Approximate values from a learned model for known or invented materials (not simulated directly)

ML-r2SCAN+rVV10 predicts that La3Bi2Se in Immm has a predicted band gap Eg of 0.00 eV. ML-r2SCAN+rVV10 predicts that K2La2ZrSe6 in C2/m has a predicted band gap Eg of 1.98 eV. ML-r²SCAN gives Y2Ca in Pnma, orthorhombic a predicted band gap Eg of 0.00 eV. ML-r²SCAN predicts that Ni2WN2Se2 in I4/mmm has a predicted band gap Eg of 0.00 eV. ML-r2SCAN+rVV10 gives Tl2YInCl6 in R3, rhombohedral a predicted band gap Eg of 3.30 eV. ML-r²SCAN predicts that Ga4Cu4Si3 in Cmcm, orthorhombic has a predicted band gap Eg of 0.00 eV. ML-r2SCAN+rVV10 predicts that CsAg2TcBr8 in P-1 has a predicted band gap Eg of 0.00 eV. ML-r²SCAN gives C16H16N2 in P21/c a predicted band gap Eg of 2.92 eV. ML-r²SCAN gives La9Y6Zr10In5 in P-3, trigonal a predicted band gap Eg of 0.00 eV. ML-r²SCAN predicts that GaGeSbO6 in P42nm has a predicted band gap Eg of 2.19 eV. ML-r²SCAN gives Mg2Ga9Sn in P4/mmm, tetragonal a predicted band gap Eg of 0.00 eV. ML-r2SCAN+rVV10 predicts that C18H34MnN4O14 in P-1, triclinic has a predicted band gap Eg of 1.65 eV. ML-r²SCAN predicts that La2Ta3Ge2Ir2 in Pmmm has a predicted band gap Eg of 0.00 eV. ML-r2SCAN+rVV10 gives Sc3In2O6 in C2/m, monoclinic a predicted band gap Eg of 0.00 eV. ML-r2SCAN+rVV10 gives AuTeSe4 in C2/m, monoclinic a predicted band gap Eg of 0.00 eV. ML-r²SCAN predicts that LiScGeO4 in Pnma, orthorhombic has a predicted band gap Eg of 4.74 eV.